Values estimated by a neural network for possibly hypothetical materials (not first-principles results):

crystal	space group	theory	no(589 nm)
KPbBr3	R-3	ML-r2SCAN+rVV10 shifted to the HSE06 gap	2.02
Ge7 Mg1 Sn6 Te14	No. 146	ML-r2SCAN+rVV10 shifted to the HSE06 gap	5.12
Ag1 Br6 Co1 Np1	No. 163	ML-r2SCAN+rVV10 shifted to the HSE06 gap	2.14
Cs3 F6 Li3 O6 W2	No. 148	ML-r2SCAN shifted to the HSE06 gap	1.73
At4 Cu1 Tc3	No. 121	ML-r2SCAN shifted to the HSE06 gap + spin-orbit coupling	3.47
Na3SNp2O9	P-3m1	ML-r2SCAN shifted to the HSE06 gap	2.38
C14H6CoKN2O8	I41/a	ML-r2SCAN+rVV10 shifted to the HSE06 gap	1.75
Ac2 Ba1 Gd1 O5	No. 123	ML-r2SCAN+U shifted to the HSE06 gap	2.13
Cs1 Rh2 S3	No. 166	ML-r2SCAN shifted to the HSE06 gap	3.94
Np3 O24 P6 Sb1	No. 146	ML-r2SCAN shifted to the HSE06 gap	1.76
Sr6FeN5	P63/mcm	ML-r2SCAN shifted to the HSE06 gap	2.57
Br1 H1 Hf1 Se1	No. 160	ML-r2SCAN+rVV10 shifted to the HSE06 gap	3.02
Ca1 F6 Mg1 V1	No. 163	ML-r2SCAN+rVV10 shifted to the HSE06 gap	1.47
K2BaC4N4H20	No. 88	ML-r2SCAN shifted to the HSE06 gap	1.61
As2 K2 Mg1 Zn1	No. 115	ML-r2SCAN+rVV10 shifted to the HSE06 gap	3.16
Sc2In4Se3O6	I41md	ML-r2SCAN shifted to the HSE06 gap	2.63
Ge1 O6 Rh1 V1	No. 102	ML-r2SCAN+U shifted to the HSE06 gap	3.45
Hg1 O24 P6 Ti4	No. 148	ML-r2SCAN shifted to the HSE06 gap	1.90
Hg1 O3 Sb1	No. 162	ML-r2SCAN shifted to the HSE06 gap	2.15
F6 Na1 Tc1 Tl1	No. 163	ML-r2SCAN shifted to the HSE06 gap	1.59
Rb2PaCl6	P42/mnm	ML-r2SCAN+rVV10 shifted to the HSE06 gap	1.62
In1 Na1 S3 Se1	No. 164	ML-r2SCAN shifted to the HSE06 gap	2.94
VSi2B2O8	P-3	ML-r2SCAN+U shifted to the HSE06 gap	1.66
Ca3Te2S	P-3m1	ML-r2SCAN+rVV10 shifted to the HSE06 gap	2.51
BaRa2Se3F18	R-3m	ML-r2SCAN shifted to the HSE06 gap	1.66
Cs1 I1 O4	No. 141	ML-r2SCAN shifted to the HSE06 gap	1.68
Bi1 Co1 Cu1 O4	No. 91	ML-r2SCAN+U shifted to the HSE06 gap	2.87
Ba6Ga2N6H3F	P4/nmm	ML-r2SCAN shifted to the HSE06 gap	2.43
Cs1 K3 Na2 Sb2	No. 156	ML-r2SCAN+rVV10 shifted to the HSE06 gap	3.35
Cs2NaAlH6	R-3m	ML-r2SCAN shifted to the HSE06 gap	1.83
Cl6 Cs2 Er1 Li1	No. 164	ML-r2SCAN+rVV10 shifted to the HSE06 gap	1.72
LiBaSbF6	P312	ML-r2SCAN+rVV10 shifted to the HSE06 gap	1.62